Learned estimates of DFT results for real and hypothetical materials.

ML-HSE06 + SOC gives the In$_{0.375}$Al$_{0.4375}$Ga$_{0.1875}$Sb–Al$_{0.9375}$In$_{0.0625}$Sb heterointerface grown on InAs(001) an estimated E$_{g}$(In$_{0.0625}$Al$_{0.9375}$Sb) of 1.35 eV.
ML-r2SCAN meta-GGA predicts that Al$_{7}$CrO$_{12}$ in R-3, no. 148 has a net spin moment of 0.018 μB per atom.
ML-r2SCAN meta-GGA gives Mn$_{2}$CdNbO$_{6}$ in I4/m, no. 87 (temp. 300 K) an isochoric volumetric heat capacity of 2.78 MJ/(m³ K).
ML-r2SCAN meta-GGA predicts that Sr$_{3}$TiNb$_{3}$N$_{8}$ in R-3m, no. 166 has a density of states at the Fermi level of 0.165 per eV per atom.
ML-r2SCAN+rVV10 gives LiTmHPO$_{3}$ in C2, no. 5 a vibrational contribution to the free energy at 100 K of 95.0 meV/atom.
ML-r2SCAN + SOC predicts that Th2AsON in P3m1 has a r2SCAN+SOC band gap of 1.18 eV.
ML-r2SCAN+rVV10 gives cubic LuNiSb (110) on hexagonal MoS$_{2}$ (0001) an interface dipole potential step ΔV of -0.95 eV.
ML-r2SCAN meta-GGA predicts that CaY$_{6}$MgAg$_{8}$ in P-3m1, no. 164 has an interband ε$_{2}$ at 3 eV of 6.84.
ML-r2SCAN meta-GGA predicts that NaYZn$_{4}$Pt in Imm2, no. 44 has a density of states at the Fermi level of 0.450 per eV per atom.
ML-r2SCAN + SOC predicts that AuBr$_{7}$ in P-1, no. 2 has an energy separation of the spin-split conduction bands of 0.0 meV.
ML-r2SCAN+rVV10 with HSE06 band edges predicts that P-31c Ti3O(0001) on Pnma Ba3GeO(010) (remark: this method failed a lab check) has a hole injection barrier of 0.02 eV.
ML-r2SCAN meta-GGA predicts that Zn$_{2}$Ni$_{4}$Ga$_{3}$Sn in P-4m2, no. 115 has a formation enthalpy with spin-orbit coupling of -0.22 eV per atom.
ML-r2SCAN meta-GGA predicts that La$_{2}$Ni$_{3}$AuSi$_{4}$ in P-4m2, no. 115 has a bare conduction-electron plasma energy E$_{p}$ of 4.50 eV.
ML-r2SCAN shifted to the HSE06 gap predicts that KRbTiO3 in C2/c has a RI at 589 nm of 1.80.
ML-r2SCAN shifted to the HSE06 gap gives NiCa(CN$_{2}$)$_{2}$ in Pbcn, no. 60 an α$_{dir}$(589 nm) of 0.0 per μm.
ML-r2SCAN meta-GGA gives Pd$_{6}$Ga$_{2}$In in P-1, no. 2 a reflectivity at 633 nm of 59.8 %.
ML-r2SCAN meta-GGA predicts that Rb$_{4}$HCl$_{3}$ in Pm-3m, no. 221 has a density-of-states mass of conduction electrons of 0.95 mₑ.
ML-r2SCAN+rVV10 with HSE06 band edges gives cubic AlP (110) with a hexagonal Cr$_{2}$AlC (0001) overlayer (remark: this method failed a lab check) a hole injection barrier of 1.79 eV.
ML-r2SCAN meta-GGA predicts that CuWC$_{4}$Cl$_{4}$ in P-43m, no. 215 has a largest phonon frequency in the Brillouin zone of 1853 cm^-1.
ML-r2SCAN meta-GGA gives Cs2ZrU3O12 in R-3m a formation enthalpy with spin-orbit coupling of -3.25 eV per atom.
ML-r2SCAN meta-GGA gives Cs$_{3}$Mn$_{2}$Se$_{4}$ in C2/c, no. 15 a theoretical density of 4.28 g/cm³.
ML-r2SCAN meta-GGA predicts that CaLaIr$_{2}$Al in Imm2, no. 44 has a N(E$_{F}$) including spin-orbit coupling of 0.505 per eV per atom.
ML-r2SCAN meta-GGA predicts that Ba$_{2}$Sr$_{3}$Cr$_{5}$O$_{15}$ in P2$_{1}$3, no. 198 has a largest atomic magnetic moment of 1.72 Bohr magnetons.
ML-r2SCAN meta-GGA gives HfZrZn$_{2}$Ga in Amm2, no. 38 a width of the photon-energy range with hyperbolic dispersion of 0.000 eV.
ML-r2SCAN+rVV10 predicts that ordered Hg$_{0.75}$Cd$_{0.25}$S in I-42m, no. 121 has an average phonon frequency ⟨ω⟩ of 151 cm^-1.
ML-r2SCAN meta-GGA predicts that Sc$_{2}$NbRu$_{5}$B$_{2}$ in P4/mbm, no. 127 has a longitudinal elastic wave velocity (v$_{l}$) of 6.62 km/s.
ML-r2SCAN meta-GGA predicts that Cs$_{12}$ThSn$_{4}$O$_{16}$ in P2, no. 3 has a dE_g/dP of 82 meV/GPa.
ML-r2SCAN shifted to the HSE06 gap predicts that orthorhombic TbCrO$_{3}$ has a Δn(589 nm) of 0.037.
ML-r2SCAN+rVV10 gives HgAl2Te4 in I-4 a mean atomic volume of 32.1 Å3/atom.
ML-HSE06 hybrid DFT gives CuMg$_{2}$GaSe$_{4}$ in I-42m, no. 121 an estimated minimum direct band gap with spin-orbit coupling of 2.15 eV.
ML-r2SCAN+rVV10 gives Nb4InGa3SbTe8 in P21 a density of states at the Fermi level of 0.299 per eV per atom.
ML-r2SCAN with HSE06's shift predicts that a-Ga–Na–O (35.1 at.% Ga, 8.2 at.% Na and 56.7 at.% O) (remark: a learned potential made the glass; this method failed a lab check) has a refractive index at a wavelength of 633 nm of 1.815.